Estimates, from a fitted model

# ML-estimated band-gap energy [electron volts]; ML-estimated total thermal conductivity [W/(m K)]
Pb0.99Cd0.01Te, 0.31 2.00
LaTi0.85Si0.15NbO6, 3.55 1.79
DyFO, 6.78 5.1
Mo0.6Te0.4O3, 2.76 6.0
O3Sb8Se9 (P-1), 1.31 0.85
Li3Sb0.1P0.9O4, 6.81 3.71
Al0.9384B0.0816Ga1.02In1.96P4 (F-43m), 2.14 7.6
Te0.9Se0.1, 0.47 1.25
Mo3Na2Se4, 1.21 1.90
GeLi2O6W, 4.00 3.44
AgGeInSe4 (I-42d), 1.67 0.74
HgSe4SnSr, 2.06 0.52
Ba2As1.12Sb0.88S5, 1.94 0.71
Sc0.1Al0.9HO2, 7.08 5.8
SrCaSnS4, 2.59 1.29
BaCa2Sb2, 1.74 2.88
Lu2NiGeO6, 3.74 3.22
CuO6Ta2, 2.59 4.89
As2CaGe, 1.12 3.51
Fe3(AuO3)2, 1.31 5.4
CeCsCuSe3, 1.41 0.99
Nd0.1La1.9Se3, 1.79 1.05
Zn0.41Be0.59Se, 3.87 9.3
Bi2Cl8Hg3Se2 (C2/m), 3.07 0.391
Ca2Pt(OH)8, 3.22 1.76
AsNaS4Si, 2.69 1.22
Ce0.9Lu0.1BrO, 3.06 2.09
Al1.24Ga0.76O3, 6.80 9.8
CsGe0.43W1.57O6 (Fd-3m), 3.63 1.39
GeNb2O9V, 2.74 2.08
Tb0.15Ti0.85NiW0.028O3, 2.47 3.18
BiRbSSe, 1.11 0.66